Estimates, from a fitted model

# ML-estimated band gap [electronvolts]; ML-estimated formation enthalpy [eV/atom]; ML-estimated mean atomic volume [Å³/atom]; ML-estimated Young's modulus [GPa]
InOsPb2O6, 1.19 -1.4 13.55 130
Eu₂As₀.₈P₀.₂I, 1.27 -1.7 33.7 50
AgAsLiSe₃, 1.48 -0.42 23.1 30.3
CHNd₂O₇Rh₂, 2.04 -2.2 12.32 115
Br₁₈ClNaTe₃Tl₆, 2.22 -0.74 33.1 19.6
BaO₅RuSSc₂, 1.28 -2.8 14.43 132
Cu1.2Ag0.8GeS3, 1.70 -0.35 19.84 65
Al₃As₂P, 2.16 -0.68 21.9 113
SrTiP1.88As0.12O8, 3.41 -2.9 12.93 121
Cu₁.₇Ag₀.₃WSe₄, 1.64 -0.34 24.0 38.2
Zn₀.₃Cd₀.₇O, 2.61 -1.4 12.93 102
Gd₀.₉₇Eu₀.₀₃H₃O₃, 5.71 -2.1 8.97 82
CsLuTe₃S₁.₅₂O₆.₄₈, 2.85 -1.7 20.7 37.3
As₅H₂O₁₀Y, 4.20 -1.7 14.29 43.2
hexagonal C₀.₂₅O₀.₇₅ (P6₃/mmc, hexagonal), 5.29 -0.30 14.12 14.4
CdO₂, 3.62 -0.8 12.43 110